ML-r²SCAN gives Sr2Nb3GeO11 (P-1, #2) a mean lattice thermal conductivity with one isotope of each element at 300 K by the Boltzmann equation in r2SCAN of 2.26 W/(m K).
ML-r²SCAN gives SbBO3 (P6_3/m, #176) a mean lattice thermal conductivity with one isotope of each element at 300 K by the Boltzmann equation in r2SCAN of 2.56 W/(m K).
ML-r²SCAN gives double perovskite barium zinc tungstate (temperature: 300 K) an isotopically pure lattice thermal conductivity of 4.5 W/(m K).
ML-r²SCAN+U gives Sc2NpO6 (I-43m, #217) (temperature: 300 K) an isotopically pure lattice thermal conductivity of 5.1 W/(m K).
ML-r²SCAN+U gives BaMgNiF6 (P-31c, #163) (temperature: 300 K) an isotopically pure lattice thermal conductivity of 2.85 W/(m K).
ML-r²SCAN+U+rVV10 gives ferrous chloride (FeCl2) (P-3m1, #164) (temperature: 300 K) an isotopically pure lattice thermal conductivity of 5.3 W/(m K).
ML-r²SCAN predicts that MgCr4CdGe3Se11 (Pccm, #49) has a mean lattice thermal conductivity with one isotope of each element at 300 K by the Boltzmann equation in r2SCAN of 2.62 W/(m K).
ML-r²SCAN+rVV10 gives RbMgBO3 (P2_13, #198) (temperature: 300) a mean lattice thermal conductivity with one isotope of each element at 300 K by the Boltzmann equation in r2SCAN of 2.28 W/(m K).
ML-r²SCAN gives Ag2ZnSiTe3S (Cm, #8) a mean lattice thermal conductivity with one isotope of each element at 300 K by the Boltzmann equation in r2SCAN of 0.89 W/(m K).
ML-r²SCAN gives Mg2ZnNiHg4S4O4 (P-1, #2) a mean lattice thermal conductivity with one isotope of each element at 300 K by the Boltzmann equation in r2SCAN of 1.05 W/(m K).
ML-r²SCAN predicts that Li2VW2O8 (P-1, #2) has a mean lattice thermal conductivity with one isotope of each element at 300 K by the Boltzmann equation in r2SCAN of 6.4 W/(m K).
ML-r²SCAN+rVV10 gives ordered Hg0.5Cd0.5Se (Pnma, #62) (temperature: 300 K) an isotopically pure lattice thermal conductivity of 0.51 W/(m K).
ML-r²SCAN+U gives GeV2MoO10 (P-1) (at 300 K) an isotopically pure lattice thermal conductivity of 3.6 W/(m K).
ML-r²SCAN gives Li2BeSiS4 (C222_1, #20) a mean lattice thermal conductivity with one isotope of each element at 300 K by the Boltzmann equation in r2SCAN of 8.4 W/(m K).
ML-r²SCAN predicts that Na4Li6Ca10O15 (P-1) (temperature: 300) has a mean lattice thermal conductivity with one isotope of each element at 300 K by the Boltzmann equation in r2SCAN of 4.2 W/(m K).
ML-r²SCAN predicts that Ba2Te3O10 (C2/m, #12) (temperature: 300 K) has an isotopically pure lattice thermal conductivity of 1.45 W/(m K).
ML-r²SCAN predicts that Ca2Zn3S5 (Cmmm, #65) (temperature: 300 K) has an isotopically pure lattice thermal conductivity of 1.97 W/(m K).
ML-r²SCAN predicts that GaAl4Sb5 (I-4) (temperature: 300) has a mean lattice thermal conductivity with one isotope of each element at 300 K by the Boltzmann equation in r2SCAN of 42 W/(m K).
ML-r²SCAN gives Li5Mg2N3 (R3m, #160) (temperature: 300 K) an isotopically pure lattice thermal conductivity of 6.3 W/(m K).
ML-r²SCAN+rVV10 predicts that Ag10Si3S11 (P-1, #2) (temperature: 300 K) has an isotopically pure lattice thermal conductivity of 0.289 W/(m K).
ML-r²SCAN+rVV10 predicts that Cs2AgVS4 (Fddd, #70) (temperature: 300 K) has an isotopically pure lattice thermal conductivity of 0.51 W/(m K).
ML-r²SCAN+rVV10 predicts that SnZn2S3 (Cc, #9) (temperature: 300) has a mean lattice thermal conductivity with one isotope of each element at 300 K by the Boltzmann equation in r2SCAN of 4.0 W/(m K).
ML-r²SCAN gives Cs3(Ga12H12)Cl (R-3m) (at 300 K) an isotopically pure lattice thermal conductivity of 0.84 W/(m K).
ML-r²SCAN predicts that AgScO2 (P6_3mc, #186) (temperature: 300) has a mean lattice thermal conductivity with one isotope of each element at 300 K by the Boltzmann equation in r2SCAN of 16.5 W/(m K).